| formula | symmetry | method | predicted VBM–CBM gap [eV] |
|---|---|---|---|
| trigonal NaAgGeF6 | P-31c | ML-HSE06 hybrid DFT | 4.58 |